Task: estimate the ML-DFT (r2SCAN) result for trigonal Au$_2$PtScSi$_2$ in P$\bar{3}$m1.
Answer: reflectivity (650 nm) 53.8 %

Q: What does ML-DFT (r2SCAN) give for rhombohedral Au$_6$HfPd$_{12}$ in R$\bar{3}$?
A: The D(E$_F$) with spin-orbit interaction is 0.434 per eV per atom.

Q: What does ML-r²SCAN+rVV10 shifted to the HSE06 gap give for orthorhombic As$_2$Cs$_2$GaK in Ibam?
A: The RI (long-wavelength limit) is 2.65.

Task: estimate the ML-DFT (r2SCAN) result for Zn3AsS4 in P-43m.
Answer: bulk modulus under hydrostatic loading 61 GPa